Machine-learning estimates for materials that may not exist (not simulated directly)

ML-r2SCAN+U predicts that SnHfMnO6 (space group P4_2nm, tetragonal) has a m_h of 1.93 m0. ML-r2SCAN+rVV10 predicts that Sn3NbMgI6F4 (space group C2/m, monoclinic) has a m_h of 9.2 m0.